Neural-network predictions for real and hypothetical materials:

We ran ML-r²SCAN on Ti<sub>35</sub>V<sub>2</sub>Ga<sub>22</sub>C<sub>5</sub> in C2/m, #12 and found that its resistivity at 300 K is 166 μΩ cm.
We ran an ML model of a dielectric-dependent hybrid with spin–orbit coupling on the β-Al<sub>0.75</sub>In<sub>0.25</sub>GaO<sub>3</sub>/β-Al<sub>0.5</sub>In<sub>0.5</sub>GaO<sub>3</sub> interface on β-Al<sub>0.5</sub>Ga<sub>1.5</sub>O<sub>3</sub>(−201) (remark: this method failed a lab check) and found that its electron barrier from the first layer into the second is -0.45 eV.
When In<sub>3</sub>SbSe<sub>6</sub> in C2/m, #12 is calculated with ML-r2SCAN+rVV10, the formation energy is -0.54 eV per atom.
We ran ML-r²SCAN on MoFe<sub>3</sub>Ni<sub>12</sub> in P4/mmm, #123 and found that its formation energy is -0.06 eV per atom.
We ran ML-r2SCAN+rVV10 on the (0001) surface of Sb2CuBr in R-3m and found that its ionization potential is 5.33 eV.
When Ti<sub>2</sub>O(0001) deposited on NaBiO<sub>3</sub>(0001) is calculated with ML-r2SCAN+rVV10 with HSE06 band edges (remark: this method failed a lab check), the electron barrier is -0.52 eV.
When K<sub>3</sub>Tl<sub>2</sub>HgF<sub>7</sub> in P-1, #2 (at 300 K) is calculated with ML-r²SCAN, the isotopically pure lattice thermal conductivity is 0.67 W/(m K).
When substitutional vanadium on the Ti site in Ga<sub>4</sub>TiO<sub>8</sub> in C2/m, #12 is calculated with ML-DD-RSH-CAM (remark: further charges may be stable), the transition level above valence band (+1/0) is 1.98 eV.
When WC(10-10) deposited on Cu<sub>2</sub>ZnSnSe<sub>4</sub>(100) is calculated with ML-r2SCAN+rVV10 with HSE06 band edges (remark: this method failed a lab check), the electron barrier is 0.16 eV.
When a (010)-oriented surface of RaCu in Cmcm, #63 is calculated with ML-r²SCAN, the work function is 2.20 eV.
When the O self-interstitial in SrW<sub>2</sub>O<sub>7</sub> in P1, #1 (in the growth that favours it most) is calculated with ML-r2SCAN with HSE06 band edges (remark: further charges may be stable), the formation energy with Fermi level in mid gap is 2.13 eV.
We ran ML-r²SCAN on RuB2 on GaP(110) and found that its interface energy is 1.38 J/m².
When the interface between WSi<sub>3</sub> and amorphous Al<sub>2</sub>O<sub>3</sub>, interfacial oxygen 7 nm⁻² is calculated with ML-r²SCAN (remark: a learned potential made the glass), the unrelaxed work of separation is 1.96 J/m².
When Ta7WGe16 in P222 is calculated with ML-HSE06, the estimated band gap is 0.00 eV.
We ran ML-r2SCAN+rVV10 on a (102)-oriented surface of FrTl<sub>2</sub>NbS<sub>4</sub> in I-42m, #121 and found that its ionization potential is 5.14 eV.
When Fe–Y–Si metallic glass (64 at.% Fe, 12 at.% Y and 24 at.% Si) is calculated with ML-r²SCAN (remark: a learned potential made the glass), the formation energy is -0.14 eV/atom.